Compound	Symmetry	System	Method	Remark	Result
non-crystalline Ge–As–Te–S (7 at.% Ge, 14 at.% As, 45 at.% Te and 34 at.% S)	-	-	ML-r2SCAN+D3	a learned potential made the glass	formation energy 0.0 eV/atom
LiHfO5As	#15	-	ML-HSE06 hybrid DFT	-	predicted band gap 5.4 eV
CsBe2Cl5	C2	-	ML-r2SCAN+rVV10	-	mean electron effective mass 0.5 electron masses
Mg14CoMnO16	Pmmm	-	ML-r2SCAN+U	-	bulk modulus 167 GPa
SnPa3K5Cl18F6	#146	(01-15)-oriented surface, from the bulk band edges	ML-HSE06 hybrid DFT	-	ionization potential 8.6 eV
Cd2HgSe2S	Cmc21	-	ML-r2SCAN+rVV10	-	bulk modulus 56 GPa
Mg(0001) on a TiO2-terminated cubic perovskite-type BaTiO3(001) substrate	-	-	ML-r2SCAN+rVV10	this method failed a lab check	work of separation 1.5 J/m²
Zn3P2(100) (P4_2/nmc) covered by Zr(10-10) (P6_3/mmc)	-	-	ML-r2SCAN+rVV10	this method failed a lab check	work of separation 3.3 J/m²
1L-Bi2Te3 in contact with NiAl(110)	-	-	ML-r2SCAN+rVV10	-	unrelaxed work of separation 1.0 J/m²
TaS2(0001) (P6_3/mmc) on SrMg2Bi2(0001) (P-3m1)	-	-	ML-r2SCAN+rVV10 with HSE06 band edges	this method failed a lab check	electron barrier 1.1 eV
IrGd2K2O7	#99	-	ML-HSE06 hybrid DFT	-	electronic permittivity 4.4
Cs2KRuOF5	I4mm	-	ML-r2SCAN meta-GGA	-	electronic permittivity by r2SCAN 2.7